{"formula": "GaAs0.4375Sb0.5625/In0.4375Al0.4375Ga0.125As on GaAs(001)", "xc": "ML-HSE06 with spin–orbit coupling", "remark": "this method failed a lab check", "conduction band offset ΔEc (positive if lower in GaAs0.4375Sb0.5625) [eV]": -0.1}
{"formula": "Fe(110)/BiOCl monolayer contact", "xc": "ML-r2SCAN+rVV10 with HSE06 band edges", "remark": "this method failed a lab check", "Schottky barrier Φn [eV]": -0.4}
{"formula": "La0.8Sc0.2O1.5/WS2 monolayer insulator-semiconductor interface", "xc": "ML-r2SCAN with hybrid band edges", "remark": "a learned potential made the glass; this method failed a lab check", "conduction-band offset ΔEc (La0.8Sc0.2O1.5 relative to WS2) [eV]": 3.4}
{"formula": "CeMg5GeAu6", "sg": "#20", "xc": "ML-r2SCAN", "heat of formation [eV atom⁻¹]": -0.6}
{"formula": "ordered CaSi0.5Ge0.5Ag2S4", "sg": "#23", "case": "missing silver atom", "xc": "ML-HSE06", "remark": "further charges may be stable", "trap level Et − Ev (0/−1) [eV]": 0.0}
{"formula": "CaCuGa2Al", "sg": "#119", "xc": "ML-r2SCAN", "heat of formation [eV atom⁻¹]": -0.4}
{"formula": "Mg3Be4Te7", "sg": "#4", "case": "oxygen-for-tellurium substitution", "xc": "ML-HSE06", "remark": "further charges may be stable", "trap level Et − Ev (0/−1) [eV]": 2.4}
{"formula": "amorphous Si27.5Y11.2O39.8N21.4", "xc": "an ML model of a learned potential", "mass density [g/cm3]": 3.5}
{"formula": "Ta2Cr2CoB5", "sg": "#13", "case": "neutral missing boron atom, B-rich limit", "xc": "ML-r2SCAN", "formation energy [eV]": 1.9}
{"formula": "LaIn0.5Y0.5O3/BiLuO3 on LaScO3(001)", "xc": "an ML model of a dielectric-dependent hybrid with spin–orbit coupling", "remark": "this method failed a lab check", "conduction band offset ΔEc (positive if lower in LaIn0.5Y0.5O3) [eV]": -1.8}
{"formula": "Nb2RuSi2", "sg": "C2/m", "xc": "ML-r2SCAN", "plasma frequency [eV]": 2.5}
{"formula": "hexagonal Nb4AlC3(0001)/cubic ZnS(100) interface", "xc": "ML-r2SCAN+rVV10", "remark": "this method failed a lab check", "ideal work of separation (W_sep) [J/m^2]": 2.7}